Approximate values: calculated results with some random noise added.

Approximate HSE06 (+3/+2) defect level above the top of the valence band for an O monovacancy adjacent to a Hf substitutional on Al in rhombohedral LAO (#167): 3.21 eV.
The predicted (+1/0) defect level above the top of the valence band for a Zr substitutional on Al adjacent to a La substitutional on Al in α-aluminum oxide (#167), using approximate HSE06, is about 6.4 eV.
Next is a F interstitial adjacent to a W substitutional on In in IGZO (#10, an ordered alloy), where approximate HSE06 puts the (+2/+1) defect level above the top of the valence band at 2.20 eV.
What does approximate PBE0 give for the (+5/+3) defect level above the top of the valence band of a N interstitial adjacent to a Si substitutional on Hf in monoclinic hafnia (#14)? about 0.89 eV.
We report the approximate PBE0 (-2/-3) defect level above the top of the valence band for a vacancy of O next to a vacancy of O in ZrSiO4 (I41/amd) as 6.9 eV.
For the (+2/+1) defect level above the top of the valence band of a substitutional O impurity adjacent to a substitutional Mg impurity in carbon (#227), approximate HSE06 yields about 0.32 eV.
Within the approximate r2SCAN approximation, the (0/-1) defect level above the top of the valence band for a Ge monovacancy in zinc blende SiGe (an ordered alloy) (remark: v_Ge(0) can rearrange into a lower defect; v_Ge(-1) can rearrange into a lower defect) takes the value about 0.52 eV.
The table lists the approximate HSE06 (+4/+3) defect level above the top of the valence band for a C monovacancy adjacent to a C monovacancy in 4H-silicon carbide as about 0.56 eV.
This section concerns a S substitutional on O adjacent to an In substitutional on Ga in beta-gallium(III) oxide (#12), whose (+2/0) defect level above the top of the valence band in approximate HSE06 is about 1.47 eV.
